1. La4SbTe3 (space group Cmmm): ML-r²SCAN specific heat capacity at constant volume cV (T = 298 K) 0.187 J/g·K
2. CuMgMnTeSe4 (space group I-4): ML-r²SCAN+rVV10 specific heat capacity at constant volume cV (T = 298 K) 0.325 J/g·K
3. SrCTeO6 (space group P312): ML-r²SCAN specific heat capacity at constant volume cV (T = 298 K) 0.456 J/g·K
4. NaNi2O3 (space group R-3m): ML-r²SCAN specific heat capacity at constant volume cV (T = 298 K) 0.609 J/g·K
5. ordered Ga0.75Al0.25Se (space group P6_3mc): ML-r²SCAN specific heat capacity at constant volume cV (T = 298 K) 0.335 J/g·K
6. Cu3MgAu2Cl8 (space group Pmma): ML-r²SCAN+U specific heat capacity at constant volume cV (T = 298 K) 0.370 J/g·K
7. AlAsSe3S (space group Cmce): ML-r²SCAN+rVV10 specific heat capacity at constant volume cV (T = 298 K) 0.370 J/g·K
8. CV4Se4Te4 (space group F-43m): ML-r²SCAN specific heat capacity at constant volume cV (T = 298 K) 0.281 J/g·K
9. Th2Sc6Ga14Sb9P3 (space group R3): ML-r²SCAN specific heat capacity at constant volume cV (T = 298 K) 0.276 J/g·K
10. SrMnB2S8 (space group C2): ML-r²SCAN specific heat capacity at constant volume cV (T = 298 K) 0.589 J/g·K
11. Be3Ge3Sb4As2 (space group P1): ML-r²SCAN specific heat capacity at constant volume cV (T = 298 K) 0.299 J/g·K
12. BaNa3SrTaN4 (space group Pnnm): ML-r²SCAN specific heat capacity at constant volume cV (T = 298 K) 0.395 J/g·K
13. Ba2ZnAsN (space group P2_1/m): ML-r²SCAN+rVV10 specific heat capacity at constant volume cV (T = 298 K) 0.270 J/g·K
14. PdF3 (space group C2/c): ML-r²SCAN+U specific heat capacity at constant volume cV (T = 298 K) 0.515 J/g·K
15. Ge3(PO4)Cl3 (space group P1): ML-r²SCAN specific heat capacity at constant volume cV (T = 298 K) 0.520 J/g·K
16. InCuSi2S6 (space group P2/c): ML-r²SCAN+rVV10 specific heat capacity at constant volume cV (T = 298 K) 0.506 J/g·K